* silver barium cadmium arsenide (Ag$_2$Ba$_4$Cd$_3$As$_6$) in Cmcm: ML-r2SCAN+rVV10 shifted to the HSE06 gap birefringence at 589 nm 0.38
* CdCN$_3$H$_6$I$_3$ in C2/c: ML-r2SCAN+rVV10 shifted to the HSE06 gap birefringence at 589 nm 0.147
* B$_{14}$H$_{19}$N$_3$ in P2$_1$: ML-r2SCAN+rVV10 shifted to the HSE06 gap birefringence at 589 nm 0.107
* Ra$_3$Sc$_2$O$_5$F$_2$ in I4/mmm: ML-r2SCAN shifted to the HSE06 gap birefringence at 589 nm 0.0188